Surrogate-model predictions

ML-hybrid DFT (HSE06) gives vacancy-assisted diffusion of substitutional lutetium on aluminum sites in rhombohedral aluminum oxide (space group #167) (corundum, charge state -3) a migration barrier of 2.54 eV. ML-predicted hybrid DFT (HSE06) predicts that the complex formed by a sodium atom occupying a zinc lattice site and a beryllium atom occupying an indium lattice site (Na_Zn–Be_In) in monoclinic IGZO (space group #10) (atomically ordered alloy) has a binding energy (Be_In′ + Na_Zn′ ⇌ (Be_In-Na_Zn)′′, energy released on pairing) of -0.07 eV.